Machine-learning estimates, not calculations

HfO2 [Pca21], nearest-neighbor pair of a Co atom at an interstitial site and substitutional Si on the Hf sublattice
functional: ML-HSE06
remark: shallow levels aren't counted
transition level below conduction band (+4/+3): 5.71 eV